Machine-learning estimates:

With ML-r2SCAN+rVV10 shifted to the HSE06 gap, we obtain for Rb3PaAl2In2Te12 (I-4) a refractive index at 589 nm (across c) of 3.39.

Calculations on monoclinic HfO30V11 (Pm) with ML-r2SCAN+U yield a predicted least direct gap of 0.83 eV.